# Machine-learning estimates for real and hypothetical materials (not calculations)

crystal  space group  method  estimated band gap [eV]
francium barium niobium sulfide FrBaNbS₄  P2₁/m  ML-HSE  3.25
UTe₄Br₅  P-1  ML-HSE  1.66
Mg6ZrO8  C2/m  ML-HSE  6.03
C₉H₁₁N₃O₃S₂  P-1  ML-HSE  3.57